A fitted model's guesses for possibly hypothetical materials (not calculations)

ML-r²SCAN+rVV10 and HSE06 run on Cs5NaPa3GeSe10 (Cc) finished: ε_inf = 5.2
ML-r²SCAN and r²SCAN+rVV10 run on InAsSe3S (P1) finished: static dielectric constant ε0 = 10
ML-r²SCAN+rVV10 run on Ba3S2Se (P-3m1), at 300 K finished: lattice thermal conductivity without isotope scattering = 5 W/m-K
ML-r²SCAN, quasi-harmonic to first order run on Na5Y4Si4O16F (I-4) finished: αV/3 at 300 K (r2SCAN) = 11 ppm/°C